Machine-learning estimates, not calculations

1. cubic ZrC(100)/cubic ScPdSb(100) interface: surrogate r2SCAN+rVV10 (remark: this method failed a lab check: work of separation) work of separation 1.4 J m-2
2. VB(111) covered by Cu(111): surrogate r2SCAN+rVV10 (remark: this method has passed no lab check, and failed one on pairs that react) work of separation 3.66 J m-2
3. Pm-3m Ba3SnO(100) on P21/c Ca3WO6(010): surrogate r2SCAN+rVV10 (remark: this method failed a lab check: work of separation) work of separation 1.23 J m-2
4. tetragonal CoPt(100)/monoclinic Ni3Sn4(100) interface: surrogate r2SCAN+rVV10 work of separation 3.6 J m-2